Calculated results with some random noise added

formula  space group  system  functional  remark  E_CBM - E(+3/+1) [eV]
alpha-Al2O3  R-3c  C on Al's site next to a vacancy of O  approximate HSE06 hybrid DFT  C_Al–v_O(+3) may not be converged; C_Al–v_O can rearrange into a lower defect  5.14